| Compound | Symmetry | System | Functional | Remark | Result |
|---|---|---|---|---|---|
| CdMgCl₄ | #12 | - | ML-r2SCAN | - | modulus of rigidity (G) 9.6 GPa |
| Al₂Co₂Ac | #139 | - | ML-r2SCAN | - | modulus of rigidity (G) 39.7 GPa |
| (111) V₃O₃C surface | #227 | - | ML-r2SCAN | - | surface energy 1.56 J/m^2 |
| non-crystalline tin indium zinc oxide (Sn₀.₅₄In₀.₄Zn₀.₀₆O₁.₇₄) | - | - | ML-r2SCAN | a learned potential made the glass | static relative permittivity 15.3 |
| AuPt₁₆CuSr₆ | #160 | - | ML-r2SCAN | - | predicted band gap Eg 0.00 eV |
| omega-Hf | - | Sn in dilute solid solution | ML-r2SCAN | - | enthalpy of solution from the pure element -0.74 eV |
| ZnAl₃C₃ | #51 | - | ML-r2SCAN+rVV10 | - | ħω_p 3.82 eV |
| Ag₅Pt₂Ba₄ | #10 | - | ML-r2SCAN | - | formation energy -0.42 eV/atom |
| ScCoCa₂O₆ | #190 | - | ML-r2SCAN+U | - | formation energy -2.53 eV/atom |
| Fe(110) [Im3̄m]/RuIn₃(101) [P4₂/mnm] stack | - | - | ML-r2SCAN+rVV10 with HSE06 band edges | this method failed a lab check | electron injection barrier 0.22 eV |
| Au(111) on Li2SiO3(100) (lithium metasilicate structure) | - | - | ML-r2SCAN+rVV10 with HSE06 band edges | - | electron injection barrier 4.54 eV |
| amorphous Ga₀.₈Ta₀.₂O₁.₇/InP stack | - | - | ML-r2SCAN with hybrid band edges | a learned potential made the glass; this method failed a lab check | electron tunneling barrier 1.26 eV |
| (0001) Sn₂Sc₄N₃ surface | #164 | - | ML-r2SCAN | - | surface energy 0.51 J/m^2 |
| (100) Bi₂Hg₂S₅ surface | #11 | - | ML-r2SCAN | - | ionization potential 5.83 eV |
| RaSc2O4 | C2/c | (021) surface | ML-r2SCAN | - | ionization potential 4.67 eV |
| Cd₂CaTeO₆ | #14 | at T = 300 K | ML-r2SCAN | - | lattice thermal conductivity κl in the absence of isotopic disorder 2.49 W/(m·K) |
| non-crystalline silicon hafnium oxide (Si₀.₈Hf₀.₂O₂) | - | - | ML-r2SCAN+rVV10 | a learned potential made the glass | material density 3.38 g/cm3 |
| V₂AgO₆ | #2 | - | ML-r2SCAN | - | modulus of rigidity (G) 36.2 GPa |
| Pb₉Ti₂HfO₂₄ | #13 | at T = 300 K | ML-r2SCAN | - | lattice thermal conductivity κl in the absence of isotopic disorder 3.5 W/(m·K) |
| (001) BiPd₆Sc surface | #123 | - | ML-r2SCAN | - | E_vac − EF 4.28 eV |
| AuBr(001) [P4₂/ncm] on top of YCuS₂(100) [Pnma] | - | - | ML-r2SCAN+rVV10 with HSE06 band edges | - | valence band discontinuity ΔEv (positive if higher in the film) 0.13 eV |
| Ru₄Sn₄In₂La | #99 | - | ML-r2SCAN | - | modulus of rigidity (G) 62 GPa |
| EuSi₂/Si(001) contact, with B segregated at the interface | - | - | ML-r2SCAN with HSE06 band edges | this method failed a lab check | electron injection barrier 0.60 eV |
| P63/mcm Nb5N6(10-10) on F-43m BeSe(110) | - | - | ML-r2SCAN+rVV10 with HSE06 band edges | this method failed a lab check | electron injection barrier 1.44 eV |